# Estimates from a network trained on simulations for known or invented materials

Within ML-r2SCAN meta-GGA, a neutral N vacancy (VN) in Ta3SiN2 [P63/mmc] (N-rich) is found to have a ΔE_f of 1.1 eV.
Within ML-r2SCAN meta-GGA, the (114) surface plane of La4Si2O7Se3 [I41/amd] is found to have an ionization potential (IP) of 5.1 eV.